Approximate values from a learned model for materials that may not exist (not first-principles results).

Crystal; Space group; System; Functional; Result
magnesium hexafluorosilicate; #58; at 300 kelvin; ML-r²SCAN; lattice contribution to thermal conductivity in the isotopically pure limit 7.1 W/m·K
CsCuMoS4; I-4; -; ML-r²SCAN; static dielectric constant κ 7.2